Calculated results with some random noise added

Task: estimate the approximate HSE06 result for S at an O site paired with Ta on the Hf site in monoclinic HfO2 (remark: a level of S_O–Ta_Hf may be missing).
Answer: pair binding energy (S_O(0) + Ta_Hf(0) → S_O–Ta_Hf(0)) 0.38 eV

Task: estimate the approximate HSE06 result for O substituting for C and O substituting for C side by side in diamond.
Answer: binding energy associated with O_C(-1) + O_C(0) → O_C–O_C(-1) 4.74 eV

Task: estimate the approximate HSE06 result for substitutional Sn on the Ga sublattice beside a C_O substitution in β-Ga2O3.
Answer: binding energy (positive if they attract) (C_O(-2) + Sn_Ga(+1) → C_O–Sn_Ga(-1)) 1.66 eV

Q: What does approximate HSE06 give for a complex of Zn at a Ga site and substitutional Zn on the Ga sublattice in In0.5Ga0.5As, with In and Ga in alternate (001) planes (the real alloy is mostly random)?
A: The binding energy of the complex formed via Zn_Ga(-1) + Zn_Ga(-1) → Zn_Ga–Zn_Ga(-2) is -0.3 eV.

Q: What does approximate HSE06 give for the Hf_La-Hf_La complex in A-La2O3?
A: The binding energy of the complex formed via Hf_La(-1) + Hf_La(-1) → Hf_La–Hf_La(-2) is 0.56 eV.

Task: estimate the approximate HSE06 result for the Al-on-Si substitution adjacent to one Ni atom in an interstitial position in Si-I.
Answer: binding energy (positive if they attract) (between neutral defects) 0.59 eV

Task: estimate the approximate HSE06 result for a missing W atom next to a H atom at an interstitial site in 2H-WS2 in P63/mmc.
Answer: binding energy (positive if they attract) (between neutral defects) 2.27 eV

Q: What does approximate HSE06 give for the Mg_Si-Ti_Si complex in 4H-SiC in P63mc?
A: The binding energy associated with Mg_Si(0) + Ti_Si(0) → Mg_Si–Ti_Si(0) is -0.19 eV.

Task: estimate the approximate HSE06 result for the Mg_Zr-Sr_Zr pair in baddeleyite (ZrO2) (remark: the host may rearrange around Mg_Zr–Sr_Zr(0); the host may rearrange around Sr_Zr(0)).
Answer: neutral binding energy 1.06 eV

Task: estimate the approximate HSE06 result for the S_N-V_B complex in BN in F-43m (remark: v_B(-3) may not be converged).
Answer: binding energy (positive if they attract) (S_N(+1) + v_B(-3) → S_N–v_B(-2)) 4.71 eV

Q: What does approximate HSE06 give for a complex of the In-on-Ge substitution and a vacancy on the Ge sublattice at nearest-neighbour separation in diamond-cubic Ge in Fd-3m?
A: The energy lowering upon pairing, In_Ge(-1) + v_Ge(-1) → In_Ge–v_Ge(-2) is 1.4 eV.

Task: estimate the approximate HSE06 result for the first-neighbour pair formed by substitutional Hf on the Al site and the O monovacancy in corundum (Al2O3).
Answer: binding energy in the neutral charge state 1.3 eV

Task: estimate the approximate HSE06 result for a Zr atom occupying an In site beside Mo at an In site in bixbyite In2O3.
Answer: pair binding energy at total charge +4 -1.19 eV

Task: estimate the approximate HSE06 result for the nearest-neighbour pair of Mg on the Ga sublattice and a single Fe atom replacing Ga in wurtzite GaN.
Answer: fixed-charge binding energy (q = -1) 0.03 eV

Task: estimate the approximate HSE06 result for F on O's site next to interstitial H in Hf0.5Zr0.5O2 in hafnia's polar orthorhombic form, with Hf and Zr in alternate (001) planes.
Answer: binding energy (positive if they attract) (F_O(-1) + H_i(-1) → F_O–H_i(-2)) 0.85 eV

Q: What does approximate HSE06 give for Be on Ga's site next to interstitial Li in zinc-blende GaAs?
A: The neutral complex dissociation energy is 1.4 eV.